ML-DFT (r2SCAN) predicts that dilute-limit Mo incorporation in fcc Pd has a solution energy referenced to the solute's elemental chemical potential of -0.71 eV. ML-r²SCAN+rVV10 gives non-crystalline Al0.32Hf0.31B0.23La0.14O1.441N0.143 (remark: a learned potential made the glass) a density of 5.79 g cm⁻³.